Crystal & Symmetry & Method & Remark & Result \\
\hline
amorphous SiO2/HfO2 with an oxide layer of 50% Bi and 50% U, at 3.6×10¹⁴ cations/cm² & - & ML-DFT (r2SCAN) & a learned potential made the glass; this method failed a lab check; the HfO2 is largely crystalline & threshold-voltage change (ΔV_TH) -0.39 V \\
NaGaCrF6 & P4_2/m & ML-hybrid DFT (HSE06) & - & high-frequency dielectric constant ε_∞ 2.1 \\
Ca6In14Si9Sb3(100) surface & Amm2 & ML-DFT (PBEsol) & - & γ_surf 0.6 J m⁻² \\
double-layer MnS2 & - & ML-r²SCAN+rVV10 & this method failed a lab check & W_sep 0.30 J m⁻² \\
Rh in the Ti matrix (T = 700 K) & - & ML-DFT (r2SCAN) & - & Gibbs energy of GB segregation -0.5 eV \\
P4/nmm InBi(001) on Pnma GeSe(100) & - & ML-r²SCAN+rVV10 with HSE06 band edges & this method failed a lab check & Schottky barrier height for electrons 0.9 eV \\
LaZnAgAu2 & I-4m2 & ML-DFT (r2SCAN) & - & plasma energy ħω_p 5.1 eV \\
K4Ac3Be3OsF26 & P21/m & ML-DFT (r2SCAN) & - & formation energy -3.4 eV atom⁻¹ \\